At the ML-r2SCAN+rVV10 level, two-layer LuSF (remark: this method failed a lab check) shows an energy per unit area required to separate the layers of 0.375 J m⁻².
According to ML-r2SCAN+rVV10, two-layer Sr₂CuO₂Br₂ (remark: this method failed a lab check) has an energy per unit area required to separate the layers of 0.297 J m⁻².
According to ML-r2SCAN+rVV10, bilayer InSBr (remark: this method failed a lab check) has an energy per unit area required to separate the layers of 0.204 J m⁻².
At the ML-r2SCAN+rVV10 level, bilayer HfTe3 (remark: this method failed a lab check) shows an energy per unit area required to separate the layers of 0.381 J m⁻².